Neural-network predictions for known or invented materials (not first-principles results).

crystal, symmetry, case, functional, remark, result
MoAs2, C2/m, (20-1) surface, an ML model of the study of adsorption in HSE06 (starting from r²SCAN's structures), -, energy of hydrogen adsorption with the Heyd–Scuseria–Ernzerhof (HSE06) functional -0.02 eV
tetragonal Cu2CdSiTe4(001) on top of monoclinic Y2SiO5(10-1), -, -, ML-r²SCAN+rVV10, this method failed a lab check, work of separation W_sep 0.57 J m⁻²
R-3m RbPrSe2(0001) on P63mc ZnO(0001)A, -, -, ML-r²SCAN+rVV10 with HSE06 band edges, 4f levels left out, valence-band offset (film minus the substrate) 1.95 eV
ZnCs2O2, #72, -, ML-DFT-HSE06, -, ε∞ 3.34
Ti, Im-3m, dilute Bi solute, ML-DFT-r2SCAN, -, E_sol relative to the pure solute element -0.63 eV
a-Ta2O5-Nb2O5-HfO2-Lu2O3 (molar ratio 66.4:15.9:13.1:4.7), -, -, ML-r²SCAN+rVV10, a learned potential made the glass, mass per unit volume 7.11 g/cm³
amorphous Sb20In5Se55Te20, -, -, ML-r²SCAN+rVV10, a learned potential made the glass, formation energy per atom (E_form) -0.11 eV per atom
GaPd2Tb, #62, -, ML-DFT-r2SCAN, 4f levels left out, predicted bandgap energy 0.00 eV
a-Ga2O3-Ta2O5-Y2O3 (molar ratio 48:29:23), -, -, ML-r²SCAN with HSE06's shift, a learned potential made the glass; this method failed a lab check, predicted band gap energy by the Tauc method 4.89 eV
Pnma Co2Si(001) on Pnma Mg2SiO4(010), -, -, ML-r²SCAN+rVV10 with HSE06 band edges, this method failed a lab check, n-type Schottky barrier 2.80 eV
Zr dissolved in Ag at 650 K, -, -, ML-DFT-r2SCAN, -, grain boundary segregation free energy -0.14 eV
Ir5MgN5, #156, -, ML-DFT-r2SCAN, -, predicted bandgap energy 0.00 eV